Estimated by a model fitted to DFT

ML-hybrid DFT (HSE06) predicts that a Nb_Ca-Cl_F pair in fluorite CaF2 (remark: shallow levels aren't counted) has a transition level above valence band (+2/+1) of 4.36 eV.

surrogate hybrid DFT (HSE06) gives I on Si's site next to interstitial vanadium (V, which isn't a vacancy) in diamond cubic Si (space group Fd-3m) a binding energy (positive if they attract) (between neutral defects) of 1.39 eV.

ML-estimated hybrid DFT (HSE06) gives a Se_O-Al_Ti pair in rutile (TiO2) a binding energy (positive if they attract) (between neutral defects) of 0.96 eV.

ML-hybrid DFT (HSE06) predicts that a N_O-Ca_Sn pair in rutile SnO2 has a binding energy (positive if they attract) (Ca_Sn(0) + N_O(+2) → Ca_Sn–N_O(+2)) of 3.68 eV.

ML-predicted hybrid DFT (HSE06) gives a Na_i-F_i pair in zinc-blende SiGe (an ordered alloy) (remark: shallow levels aren't counted) a transition level above valence band (+2/0) of 0.07 eV.

estimated hybrid DFT (HSE06) predicts that a Na_Hf-I_O pair in HfSiO4 (space group I41/amd, tetragonal) has a binding energy (positive if they attract) (I_O(+2) + Na_Hf(+1) → I_O–Na_Hf(+3)) of 3.3 eV.

ML-predicted hybrid DFT (HSE06) gives a H_i-Ti_Hf pair in m-HfO2 a binding energy (positive if they attract) (between neutral defects) of 2.28 eV.

ML-estimated hybrid DFT (HSE06) predicts that a Re_Zr-Fe_Zr pair in ZrHfO4 (space group Pc, monoclinic) (an ordered alloy) has a binding energy (positive if they attract) (Fe_Zr(+1) + Re_Zr(+3) → Fe_Zr–Re_Zr(+4)) of -0.34 eV.

surrogate hybrid DFT (HSE06) predicts that Fe_i migration in bixbyite In2O3 (space group Ia-3, cubic) (q = +1) has a migration barrier of 0.55 eV.

surrogate hybrid DFT (HSE06) gives Se on O's site next to interstitial N in MgO (space group Fm-3m) a binding energy (positive if they attract) (Se_O(+1) + N_i(+1) → Se_O–N_i(+2)) of 0.82 eV.

surrogate hybrid DFT (HSE06) predicts that Cl on S's site next to interstitial N in 2H-MoS2 (space group P63/mmc) (remark: shallow levels aren't counted) has a transition level below conduction band (+2/+1) of 1.34 eV.

ML-DFT (r2SCAN) gives C migration by the vacancy mechanism in ZrSiO4 (space group I41/amd) (zircon-type, on O's site, paired with a vacancy of O, charge +2) a migration barrier of 2.08 eV.

estimated hybrid DFT (HSE06) predicts that Ta_i migration in zinc-blende BAs (space group F-43m, cubic) (q = +2) has a migration barrier of 2.87 eV.

estimated hybrid DFT (HSE06) predicts that a Hf_Si-Br_N pair in β-Si3N4 (remark: shallow levels aren't counted) has a transition level above valence band (0/-1) of 4.59 eV.

ML-predicted hybrid DFT (HSE06) gives a S_O-Fe_Si pair in α-quartz SiO2 (remark: shallow levels aren't counted) a transition level above valence band (+2/+1) of 0.92 eV.

surrogate hybrid DFT (HSE06) gives a Zn_i-H_i pair in ZnO a binding energy (positive if they attract) (H_i(+1) + Zn_i(+2) + 2 e⁻ → H_i–Zn_i(+1)) of -0.23 eV.

ML-predicted hybrid DFT (HSE06) predicts that a La_Ga-As_Ga pair in GaAs has a binding energy (positive if they attract) (As_Ga(+2) + La_Ga(0) → As_Ga–La_Ga(+2)) of 0.2 eV.

ML-hybrid DFT (HSE06) predicts that a H_i-Be_i pair in CdTe has a binding energy (positive if they attract) (Fermi level at mid-gap) of 0.38 eV.

ML-predicted hybrid DFT (HSE06) gives a C_O-Be_Al pair in alpha-Al2O3 a binding energy (positive if they attract) (Fermi level at mid-gap) of -0.03 eV.

surrogate hybrid DFT (HSE06) predicts that a Zn_Ga-S_O pair in ZnGaInO4 (space group P2/m, monoclinic) (an ordered alloy) (remark: shallow levels aren't counted) has a transition level above valence band (+5/+3) of 0.45 eV.

ML-predicted hybrid DFT (HSE06) predicts that a Cr_i-Sc_Ga pair in GaP (remark: shallow levels aren't counted) has a transition level above valence band (+1/0) of 1.37 eV.

estimated hybrid DFT (HSE06) predicts that Mo_i migration in bixbyite Sc2O3 (space group Ia-3, cubic) (q = +1) has a migration barrier of 1.95 eV.

surrogate DFT (r2SCAN) predicts that Br_i migration in GaSb (q = -1) has a migration barrier of 0.97 eV.

ML-hybrid DFT (HSE06) predicts that a Si_Zr-Cd_Zr pair in monoclinic ZrO2 (space group P21/c, monoclinic) has a binding energy (positive if they attract) (Cd_Zr(-2) + Si_Zr(-1) → Cd_Zr–Si_Zr(-3)) of 0.24 eV.